Estimates for ideal, clean interfaces

1. Fd-3m ZnFe2O4(110) on Immm RbO(001): ML-predicted r2SCAN+rVV10 work of separation W_sep 0.8 J/m2
2. D8m W5Si3(110)/orthorhombic BaMgF4(010) interface: ML-predicted r2SCAN+rVV10 (remark: this method failed a lab check: work of separation) work of separation W_sep 0.6 J/m2
3. cubic Ba3SnO(110)/body-centered cubic Ta(110) interface: ML-predicted r2SCAN+rVV10 work of separation W_sep 1.4 J/m2
4. TaC(110) covered by Ni(001): ML-predicted r2SCAN+rVV10 (remark: this method has passed no lab check, and failed one on pairs that react) work of separation W_sep 4.8 J/m2
5. I4/mcm Ta5Si3(110) on Fm-3m Ar(110): ML-predicted r2SCAN+rVV10 (remark: this method failed a lab check: work of separation) work of separation W_sep 0.2 J/m2
6. tetragonal Na2HgO2(110)/tetragonal HgCdTe2(100) [zincblende (110)] interface: ML-predicted r2SCAN+rVV10 work of separation W_sep 0.4 J/m2
7. C49 HfGe2(021)/cubic YPt3(110) interface: ML-predicted r2SCAN+rVV10 work of separation W_sep 3.9 J/m2
8. Fm-3m HgPo(100) on I4/mmm K2UO4(001): ML-predicted r2SCAN+rVV10 (remark: this method failed a lab check: work of separation) work of separation W_sep 0.4 J/m2
9. P63/mmc AuSn(0001) on Pm-3m Ni3Si(111): ML-predicted r2SCAN+rVV10 work of separation W_sep 2.6 J/m2
10. hexagonal MoN(10-10)/orthorhombic CsPbBr3(010) interface: ML-predicted r2SCAN+rVV10 (remark: this method failed a lab check: work of separation) work of separation W_sep 1.2 J/m2
11. Zr(0001) on SiC(110) (zinc blende structure): ML-predicted r2SCAN+rVV10 (remark: this method failed its lab check) work of separation W_sep 4 J/m2
12. hexagonal Ti(0001)/cubic GaSb(111)A interface: ML-predicted r2SCAN+rVV10 (remark: this method failed a lab check: work of separation) work of separation W_sep 2.6 J/m2